Estimated by a model fitted to DFT

Task: estimate the ML-r2SCAN+rVV10 result for Cr$_{3}$C(011) (Pnma) covered by LaMg$_{3}$(100) (Fm$\bar{3}$m).
Answer: work of separation 2.96 J/m²

Task: estimate the ML-r2SCAN+rVV10 result for Fd-3m YPt2(110) on R-3m NaLuS2(10-14) (remark: this method failed a lab check: work of separation).
Answer: work of separation 1.6 J/m²